- bilayer ZrTiS4: ML-r²SCAN+rVV10 (remark: this method failed a lab check) work of separation W_sep 0.296 J m⁻²